Estimated by a model fitted to DFT

## polar orthorhombic HfO2, Si_Hf substitutional defect in the first coordination shell of Te at a site normally held by O
ML-HSE06 results
binding energy for Si_Hf(0) + Te_O(+2) → Si_Hf–Te_O(+2): 2.35 eV

## wurtzite GaN (space group P63mc), complex of a carbon atom occupying a nitrogen site and yttrium on the gallium site
ML-predicted HSE06 results
energy lowering upon pairing, C_N(0) + Y_Ga(0) → C_N–Y_Ga(0): 0.18 eV

## alpha-Al2O3, substitutional As on the O sublattice next to Fe on the Al site
surrogate HSE06 results
remark: shallow levels aren't counted
+5/+4 level, VBM-referenced: 0.13 eV

## monoclinic Ga2O3, Al_Ga-N_i pair
ML-estimated HSE06 results
remark: shallow levels aren't counted
+1/0 level, VBM-referenced: 2.37 eV

## rhombohedral LaAlO3, substitutional Zn on the La site as a nearest neighbour of Fe on the Al sublattice
ML-HSE06 results
binding energy for Fe_Al(+2) + Zn_La(+1) → Fe_Al–Zn_La(+3): 0.21 eV

## GeO2, interstitial Mn atom in charge state 0, α-quartz
ML-estimated HSE06 results
energy barrier for diffusion (excluding formation): 0.36 eV

## Hf0.5Zr0.5O2 in hafnia's polar orthorhombic form, with Hf and Zr in alternate (001) planes, Si atom occupying a Hf site paired with a Be interstitial
ML-estimated HSE06 results
energy gain upon Si_Hf(0) + Be_i(0) → Si_Hf–Be_i(0): 1.66 eV

## rutile SnO2 (space group P42/mnm), N on O's site next to N on O's site
ML-estimated HSE06 results
energy gain upon N_O(0) + N_O(0) → N_O–N_O(0): 0.32 eV

## In2O3 (space group Ia-3), migration of interstitial Re, bixbyite, charge +2
surrogate HSE06 results
migration barrier: 1.59 eV

## monoclinic ZrO2 (space group P21/c), nearest-neighbor pair of interstitial Na and W at a Zr site
surrogate HSE06 results
pair binding energy at total charge +1: 0.19 eV

## 4H-SiC, first-neighbour pair formed by the Na_i defect and one Br atom in place of a host Si atom
ML-predicted HSE06 results
charge-neutral pair binding energy: 1.9 eV

## h-BN (space group P63/mmc), substitutional C on the B site with In substituting for B as its nearest neighbour
ML-estimated HSE06 results
Fermi-level-dependent binding energy at the conduction band's bottom: 0.69 eV

## α-quartz SiO2, Nb on Si's site next to interstitial K
estimated HSE06 results
energy gain upon Nb_Si(0) + K_i(-1) → Nb_Si–K_i(-1): 1.45 eV

## anatase TiO2 (space group I41/amd), Cu on Ti's site next to Mg on Ti's site
ML-estimated HSE06 results
remark: shallow levels aren't counted
0/-1 level, VBM-referenced: 1.03 eV

## orthorhombic NiSi, F atom at an interstitial site
ML-predicted r2SCAN results
hopping barrier for long-range diffusion: 0.54 eV

## orthorhombic Si2N2O, Cd substituting for Si in the first coordination shell of an extra F atom between lattice sites
surrogate HSE06 results
pair binding energy at total charge -1: 1.31 eV

## Si, substitutional Sc dopant next to the vanadium interstitial
estimated hybrid DFT (HSE06) results
binding energy (positive if they attract) (between neutral defects): 1.76 eV

## cubic GaAs, Be substituting for Ga next to interstitial C
estimated HSE06 results
E_B (neutral): 1.22 eV

## wurtzite ZnO, Hf on Zn's site next to Sr on Zn's site
ML-predicted HSE06 results
binding energy of the pair in charge state +2: 0.1 eV

## cubic Y2O3, Mg on the Y sublattice and Ag at a site normally held by Y side by side
surrogate HSE06 results
remark: shallow levels aren't counted
-2/-3 charge-state transition energy above the VBM: 2.2 eV

## 2H-AlN, first-neighbour pair formed by the C-on-Al substitution and the V_N defect
ML-HSE06 results
remark: shallow levels aren't counted
energy of the +1/0 transition above the valence band top: 3.19 eV

## ZnS (space group F-43m), Hf migration by the interstitial mechanism, zinc-blende, charge +2
ML-estimated HSE06 results
hopping barrier for long-range diffusion: 1.4 eV

## bulk 2H-MoS2, Mo vacancy beside Sn replacing a Mo atom
surrogate HSE06 results
binding energy with pair and constituents neutral: 0.99 eV

## rock-salt MgO, complex of substitutional La on the Mg sublattice and a Lu atom occupying a Mg site
surrogate HSE06 results
remark: shallow levels aren't counted
thermodynamic +2/+1 level above the valence band: 5.83 eV